Surrogate-model predictions

formula; functional; remark; work of separation [J/m²]
film of cubic tantalum carbide (100) on trigonal erbium oxyselenide (0001); surrogate r2SCAN+rVV10; this method failed a lab check: work of separation; 1.6
film of bcc molybdenum (110) on cubic MgRh2O4 (110); surrogate r2SCAN+rVV10; this method failed a lab check: work of separation; 3.85